Learned estimates of DFT results (not first-principles results):

1. KRbNaLiI4 (P-1, #2): ML-r2SCAN+rVV10 shifted to the HSE06 gap photon energy hν at the 1 per micron onset of direct absorption 4.79 eV
2. CaH18C19N2O11 (P-1, #2): ML-r2SCAN+rVV10 shifted to the HSE06 gap photon energy hν at the 1 per micron onset of direct absorption 3.54 eV
3. SrAs3O4Br3 (I4mm, #107): ML-r2SCAN+rVV10 shifted to the HSE06 gap photon energy hν at the 1 per micron onset of direct absorption 3.24 eV
4. Fe18H42Hf4O4 (P-1): ML-r2SCAN+rVV10 shifted to the HSE06 gap photon energy hν at the 1 per micron onset of direct absorption 1.87 eV
5. RbBiS3 (rubidium bismuth sulfide) (Pm-3m, #221): ML-r2SCAN+rVV10 shifted to the HSE06 gap photon energy hν at the 1 per micron onset of direct absorption 1.25 eV
6. YSi3N5 (P2_12_12_1, #19): ML-r2SCAN shifted to the HSE06 gap photon energy hν at the 1 per micron onset of direct absorption 5.16 eV
7. BaZnCoF6 (C2): ML-r2SCAN shifted to the HSE06 gap photon energy hν at the 1 per micron onset of direct absorption 6.80 eV
8. C7H5Cl2NO (P2_12_12_1, #19): ML-r2SCAN+rVV10 shifted to the HSE06 gap photon energy hν at the 1 per micron onset of direct absorption 4.57 eV
9. Bi2ScO4F (P4/mmm, #123): ML-r2SCAN shifted to the HSE06 gap photon energy hν at the 1 per micron onset of direct absorption 3.20 eV
10. ordered GeTe0.75Se0.25 (P2/c, #13): ML-r2SCAN+rVV10 shifted to the HSE06 gap photon energy hν at the 1 per micron onset of direct absorption 0.71 eV
11. Sc3MnAlS7 (scandium manganese aluminum sulfide) (P6_3, #173): ML-r2SCAN shifted to the HSE06 gap photon energy hν at the 1 per micron onset of direct absorption 2.59 eV
12. ScCr2In3O12 (scandium chromium indium oxide) (I-42m, #121): ML-r2SCAN shifted to the HSE06 gap photon energy hν at the 1 per micron onset of direct absorption 3.44 eV
13. Zn2Mn3O8 (zinc manganese oxide) (C2/m, #12): ML-r2SCAN+U shifted to the HSE06 gap photon energy hν at the 1 per micron onset of direct absorption 3.39 eV
14. TlBr5 (thallium bromide) (Cm, #8): ML-r2SCAN+rVV10 shifted to the HSE06 gap photon energy hν at the 1 per micron onset of direct absorption 2.72 eV
15. AcSm2P5O15 (Fmm2): ML-r2SCAN shifted to the HSE06 gap photon energy hν at the 1 per micron onset of direct absorption 6.11 eV
16. HfTiW2N2O12 (P2_1/m, #11): ML-r2SCAN shifted to the HSE06 gap photon energy hν at the 1 per micron onset of direct absorption 3.72 eV
17. Ca2Sn3Se8 (calcium tin selenide) (C2/m, #12): ML-r2SCAN+rVV10 shifted to the HSE06 gap photon energy hν at the 1 per micron onset of direct absorption 1.56 eV
18. Ho2Ca(SO4)2(IrO3)2 (P-1, #2): ML-r2SCAN shifted to the HSE06 gap photon energy hν at the 1 per micron onset of direct absorption 2.96 eV
19. K2CaCdP2 (potassium calcium cadmium phosphide) (P-4m2, #115): ML-r2SCAN+rVV10 shifted to the HSE06 gap photon energy hν at the 1 per micron onset of direct absorption 1.82 eV
20. Cs3Rb2Lu5Be5Se15 (P2/m): ML-r2SCAN+rVV10 shifted to the HSE06 gap photon energy hν at the 1 per micron onset of direct absorption 3.28 eV
21. Na7O2BrCl2 (I4/mmm, #139): ML-r2SCAN shifted to the HSE06 gap photon energy hν at the 1 per micron onset of direct absorption 3.57 eV
22. BaAlFe3P2O11 (P3121): ML-r2SCAN+U shifted to the HSE06 gap photon energy hν at the 1 per micron onset of direct absorption 3.05 eV
23. C26H42Ga2 (P-1): ML-r2SCAN+rVV10 shifted to the HSE06 gap photon energy hν at the 1 per micron onset of direct absorption 4.81 eV
24. CaAgTeI (R-3m, #166): ML-r2SCAN+rVV10 shifted to the HSE06 gap photon energy hν at the 1 per micron onset of direct absorption 2.86 eV